{"formula": "Sb(0001) on B-ended Mo2B(001) (CuAl2 structure)", "xc": "ML-r2SCAN+rVV10", "remark": "this method failed a lab check", "interface separation energy [J/m²]": 1.21}